HfNbMn4 (space group F-43m)
functional: ML-r2SCAN
ε1 at 633 nm: 1

ZrSi3 (space group #63)
functional: ML-r2SCAN
ε1 at 633 nm: 7

Zr2Ta3Mn8Be15Co12 (space group #123)
functional: ML-r2SCAN
ε1 at 633 nm: 2

Hf3Sc (space group #223)
functional: ML-r2SCAN
ε1 at 633 nm: -2